{"compound": "amorphous Ti36Zn33Pb31 oxide", "method": "ML-r2SCAN+rVV10", "remark": "a learned potential made the glass", "modulus of elasticity [GPa]": 62}
{"compound": "Sn7HfO16", "space_group": "Immm", "method": "ML-r2SCAN meta-GGA", "average linear thermal expansion coefficient at 300 K [10⁻⁶/K]": 3.5}
{"compound": "interface between a-Zr₀.₈Y₀.₂O₁.₉ and GaN", "method": "ML-r2SCAN with hybrid band edges", "remark": "a learned potential made the glass; this method failed a lab check", "conduction-band offset ΔE_c (insulator relative to the semiconductor) [eV]": 1.37}
{"compound": "AgAlO₈W₂", "space_group": "No. 164", "method": "ML-r2SCAN meta-GGA", "remark": "without LO-TO splitting", "highest Γ-point phonon frequency [cm⁻¹]": 1047}
{"compound": "Ba2SrZn6O12N2", "space_group": "P-3", "method": "ML-GW (G0W0 from r2SCAN)", "estimated electronic band gap [eV]": 4.21}
{"compound": "Ag₁₁Ca₃", "space_group": "No. 71", "method": "ML-r2SCAN-L", "estimated electronic band gap [eV]": 0.00}
{"compound": "PdZnZr₄", "space_group": "No. 97", "method": "ML-r2SCAN meta-GGA", "estimated electronic band gap [eV]": 0.00}
{"compound": "bct In", "system": "dilute solid solution of manganese", "method": "ML-r2SCAN meta-GGA", "solution energy relative to the elemental solute [eV]": 0.41}
{"compound": "Sn3Se2S2", "space_group": "C2/m", "system": "at 300 K", "method": "ML-r2SCAN+rVV10", "κ_lat without phonon-isotope scattering [W/(m·K)]": 2.44}
{"compound": "RbNbTeO6", "space_group": "Ima2", "system": "(110) surface, from the bulk band edges", "method": "ML-HSE06 hybrid DFT", "ionization potential [eV]": 7.38}
{"compound": "Al₇N₈Sc", "space_group": "No. 6", "method": "ML-r2SCAN meta-GGA", "m_e* [m0]": 0.37}
{"compound": "La4RhH8", "space_group": "Pm-3m", "system": "Rh migration by the interstitial mechanism, path: the easiest", "method": "ML-r2SCAN on a learned potential's paths", "migration barrier E_m [eV]": 0.83}
{"compound": "AlHf₂InTaYb", "space_group": "No. 65", "method": "ML-r2SCAN meta-GGA", "bulk modulus B_0 [GPa]": 94}
{"compound": "BaS₅SrY₂", "space_group": "No. 14", "method": "ML-r2SCAN meta-GGA", "high-frequency dielectric constant": 5.39}
{"compound": "CuRh₃", "space_group": "No. 221", "system": "Rh–Cu exchange defect, charge: 0", "method": "ML-r2SCAN meta-GGA", "ΔE for site exchange of a nearby atom pair [eV]": 0.11}
{"compound": "Pb₅Se₆Sr(201̄) surface", "space_group": "No. 12", "system": "from the bulk band edges", "method": "ML-HSE06 hybrid DFT", "ionization potential [eV]": 4.59}
{"compound": "V3Pd on AlN(0001)", "method": "ML-r2SCAN with HSE06 band edges", "remark": "this method failed a lab check", "n-type Schottky barrier [eV]": 2.59}
{"compound": "CrGe₂NaO₆ pyroxene", "system": "at 300 K", "method": "ML-r2SCAN+U", "κ_lat without phonon-isotope scattering [W/(m·K)]": 5.0}
{"compound": "BaHfKNO₅W", "space_group": "No. 44", "method": "ML-r2SCAN meta-GGA", "formation enthalpy [eV/atom]": -2.70}
{"compound": "Ta7NbAl14ZnPt7", "space_group": "P2", "method": "ML-r2SCAN meta-GGA", "bulk modulus B_0 [GPa]": 186}
{"compound": "BaSn₀.₇₅Ge₀.₂₅O₃/BaZr₀.₇₅Ti₀.₂₅O₃ heterostructure (substrate: SrZrO₃(001))", "method": "an ML model of a dielectric-dependent hybrid+SOC", "remark": "this method failed a lab check", "E_c(second layer) - E_c(first layer) [eV]": 2.02}
{"compound": "In0.5Ga0.5As/Al0.9375Ga0.0625As on InP(001)", "method": "ML-HSE06+SOC", "remark": "this method failed a lab check", "E_c(second layer) - E_c(first layer) [eV]": 0.61}
{"compound": "LaSb(100) (Fm3̄m)/CdS(100) (F4̄3m)", "method": "ML-r2SCAN+rVV10 with HSE06 band edges", "remark": "this method failed a lab check", "n-type Schottky barrier [eV]": 0.47}
{"compound": "amorphous SiO₂–HfO₂ dielectric stack incorporating a layer of Ac–Sr–O with cation fractions of 75% Ac and 25% Sr", "method": "ML-r2SCAN meta-GGA", "remark": "a learned potential made the glass; this method failed a lab check; the HfO2 is largely crystalline", "change in threshold voltage [V]": -0.756}